* Cd$_{3}$Mg$_{2}$La$_{12}$As$_{12}$S$_{5}$ (112) surface (P2$_{1}$), from the bulk band edges: ML-r2SCAN+rVV10 E$_{vac}$ − E$_{VBM}$ 4.14 eV
* C$_{7}$H$_{5}$KO$_{5}$S (11$\bar{1}$) surface (P$\bar{1}$), from the bulk band edges: ML-hybrid DFT (HSE06) E$_{vac}$ − E$_{VBM}$ 6.56 eV
* Pb$_{2}$Na$_{5}$RbSe$_{5}$S$_{4}$ (101) surface (I$\bar{4}$), from the bulk band edges: ML-DFT (r2SCAN) E$_{vac}$ − E$_{VBM}$ 4.48 eV
* Ni$_{2}$La$_{2}$O$_{5}$ (011) surface (C2/c), from the bulk band edges: ML-hybrid DFT (HSE06) E$_{vac}$ − E$_{VBM}$ 5.50 eV
* HgHCl (001) surface (Pnma), from the bulk band edges: ML-hybrid DFT (HSE06) E$_{vac}$ − E$_{VBM}$ 6.96 eV
* C$_{30}$H$_{28}$Co$_{2}$Te$_{6}$O$_{10}$ (2$\bar{2}$1) surface (P$\bar{1}$), from the bulk band edges: ML-hybrid DFT (HSE06) E$_{vac}$ − E$_{VBM}$ 5.42 eV
* GaCoIO$_{6}$ (11$\bar{2}$0) surface (P312), from the bulk band edges: ML-DFT (r2SCAN) E$_{vac}$ − E$_{VBM}$ 7.48 eV
* Dy2Be(SO4)2(TeO3)2 (P-1), (001) surface, from the bulk band edges: ML-DFT (r2SCAN) (remark: 4f levels left out) E$_{vac}$ − E$_{VBM}$ 7.26 eV
* TaHfLaO$_{6}$ (10$\bar{1}$) surface (P2$_{1}$/m), from the bulk band edges: ML-DFT (r2SCAN) E$_{vac}$ − E$_{VBM}$ 6.64 eV
* Rb3Sc3TiSe8 (R-3m), (10-11) surface, from the bulk band edges: ML-hybrid DFT (HSE06) E$_{vac}$ − E$_{VBM}$ 4.58 eV
* SbO$_{2}$F (10$\bar{1}$) surface (P2$_{1}$/c), from the bulk band edges: ML-hybrid DFT (HSE06) E$_{vac}$ − E$_{VBM}$ 10.49 eV
* argentous oxide (Ag$_{2}$O) (Cmcm), (010) surface plane, from the bulk band edges: ML-DFT (r2SCAN) E$_{vac}$ − E$_{VBM}$ 5.57 eV
* GdSc3O6 (Ia-3), (332) surface, from the bulk band edges: ML-hybrid DFT (HSE06) E$_{vac}$ − E$_{VBM}$ 6.63 eV
* VBN2 (P63mc), (10-13) surface, from the bulk band edges: ML-hybrid DFT (HSE06) E$_{vac}$ − E$_{VBM}$ 4.68 eV
* CdTe2 (P-421m), (102) surface, from the bulk band edges: ML-r2SCAN+rVV10 E$_{vac}$ − E$_{VBM}$ 5.29 eV
* CaCu(PO4)F (P212121), (001) surface, from the bulk band edges: ML-hybrid DFT (HSE06) E$_{vac}$ − E$_{VBM}$ 7.65 eV